Note: every value here is a machine-learned estimate of the named method's result; none was calculated or measured. Some random noise has been added.

Q: What is the surrogate r2SCAN+rVV10 work of separation after relaxation for the Rh(111)/SiO2(111) (α-cristobalite structure) interface after the addition of 9.5e14 H atoms per square centimetre (remark: this method failed a lab check: a work of adhesion's change between two substrates)? A: 0.61 J/m2.
According to surrogate r2SCAN, the segregation energy per atom (most stable interface position minus a position inside the semiconductor) for substitutional C on the Si site in the interfacial region of LaPd3 (relaxed from COD 1523422)/Si(001) (remark: an idealized interface) equals about -0.93 eV.
The surrogate r2SCAN number for the interface segregation energy of one Cr atom in an interstitial position placed at the Ni3Ge-on-Ge(110) interface (remark: an idealized interface) is about -2.7 eV.
Based on surrogate r2SCAN, the segregation energy (negative when the best interface site is more stable than a site inside the semiconductor) for Te substituting for Si located at the Si(001)/Nb boundary (remark: an idealized interface) is estimated at about -1.9 eV.
Based on surrogate HSE06, the pairing energy (isolated neutral defects minus neutral pair, positive if bound) for the In_W substitutional defect next to a single Pd adatom in monolayer WSe2 is estimated at 2.3 eV.
[surrogate HSE06] The pairing energy (isolated neutral defects minus neutral pair, positive if bound) for Y2O3 with the O interstitial sitting right next to the Bi_O substitutional defect is 1.9 eV.
Here the pair dissociation energy (energy needed to split the neutral pair into isolated neutral defects) for a complex of Zr at a site normally held by Sn and N on the O sublattice at nearest-neighbour separation in litharge-type SnO is given by surrogate HSE06 as 0.76 eV.
At the surrogate HSE06 level, the pairwise binding energy for a vacancy left by a missing Hf atom next to the Cl_i defect in HfSiO4 (remark: all defects neutral) is 7.34 eV.
With exchange and correlation described by surrogate r2SCAN+rVV10, the relaxed separation energy per unit area for Co(0001) on orthorhombic perovskite-type LaScO3(100) with 0.39 ML of H where the two meet (remark: this method failed a lab check: a work of adhesion's change between two substrates) is 1.02 J/m2.
